# Surrogate-model predictions for possibly hypothetical materials (not first-principles results)

formula	theory	remark	gate electrode EWF [eV]
amorphous Al2O3/Bi3Pd interface	ML-r2SCAN	a learned potential made the glass; this method failed a lab check	4.33
amorphous HfSiO4/crystalline HfC interface, with 4.5 interfacial O atoms per nm²	ML-r2SCAN	a learned potential made the glass; this method failed a lab check	3.86
amorphous Al2O3/crystalline ScTiN2 interface	ML-r2SCAN	a learned potential made the glass; this method failed a lab check	3.41
amorphous HfO2/crystalline WZrN2 interface, with 4.5 interfacial O atoms per nm²	ML-r2SCAN	a learned potential made the glass; this method failed a lab check	4.38
amorphous ZrO2/Lu3Bi interface	ML-r2SCAN	a learned potential made the glass; this method failed a lab check	3.53
amorphous Al2O3/BaSb interface	ML-r2SCAN	a learned potential made the glass; this method failed a lab check	3.40
amorphous HfO2/NbSr interface	ML-r2SCAN	a learned potential made the glass; this method failed a lab check	3.23
amorphous HfO2/MoFe interface	ML-r2SCAN	a learned potential made the glass; this method failed a lab check	3.96
amorphous ZrO2/largely disordered Al interface	ML-r2SCAN	a learned potential made the glass; this method failed a lab check	3.63
amorphous ZrO2/Hf3Ca interface	ML-r2SCAN	a learned potential made the glass; this method failed a lab check	3.56
amorphous Al2O3/IrMo interface, with 2 interfacial O atoms per nm²	ML-r2SCAN	a learned potential made the glass; this method failed a lab check	4.68
Al3Rh on amorphous HfSiO4	ML-r2SCAN	a learned potential made the glass; this method failed a lab check	3.96
crystalline NbZr on amorphous Al2O3	ML-r2SCAN	a learned potential made the glass; this method failed a lab check	3.70
amorphous Al2O3/CdRh interface, with 7 interfacial O atoms per nm²	ML-r2SCAN	a learned potential made the glass; this method failed a lab check	5.50
amorphous ZrO2/W3Nb interface	ML-r2SCAN	a learned potential made the glass; this method failed a lab check	3.97
amorphous Al2O3/crystalline HfCrN2 interface, with 2 interfacial O atoms per nm²	ML-r2SCAN	a learned potential made the glass; this method failed a lab check	4.02
amorphous SiO2/BiFe interface	ML-r2SCAN	a learned potential made the glass; this method failed a lab check	4.08
Sb3Fe on amorphous SiO2	ML-r2SCAN	a learned potential made the glass; this method failed a lab check	4.41
amorphous HfO2/crystalline Hf3TaC4 interface	ML-r2SCAN	a learned potential made the glass; this method failed a lab check	4.08
amorphous HfSiO4/crystalline Mo3WC4 interface, with 2 interfacial O atoms per nm²	ML-r2SCAN	a learned potential made the glass; this method failed a lab check	5.15
amorphous Al2O3/Sb3Ti interface, with 7 interfacial O atoms per nm²	ML-r2SCAN	a learned potential made the glass; this method failed a lab check	5.11
amorphous ZrO2/La3W interface	ML-r2SCAN	a learned potential made the glass; this method failed a lab check	3.57
amorphous ZrO2/BaOs interface	ML-r2SCAN	a learned potential made the glass; this method failed a lab check	3.56
amorphous ZrO2/Nb3Bi interface	ML-r2SCAN	a learned potential made the glass; this method failed a lab check	4.09
amorphous HfSiO4/Hf3Pt interface, with 7 interfacial O atoms per nm²	ML-r2SCAN	a learned potential made the glass; this method failed a lab check	3.87
crystalline PtMo on amorphous HfO2 with 4.5 O/nm² between them	ML-r2SCAN	a learned potential made the glass; this method failed a lab check	5.01
amorphous Al2O3/Y3Ir interface	ML-r2SCAN	a learned potential made the glass; this method failed a lab check	3.37
amorphous Al2O3/Sc3Sr interface	ML-r2SCAN	a learned potential made the glass; this method failed a lab check	3.23
amorphous HfO2/crystalline Hf3Fe interface	ML-r2SCAN	a learned potential made the glass; this method failed a lab check	3.57
amorphous HfSiO4/ZrC interface	ML-r2SCAN	a learned potential made the glass; this method failed a lab check	4.29
crystalline AlV on amorphous HfO2	ML-r2SCAN	a learned potential made the glass; this method failed a lab check	3.71
largely disordered Zn3Pt on amorphous HfO2	ML-r2SCAN	a learned potential made the glass; this method failed a lab check	4.01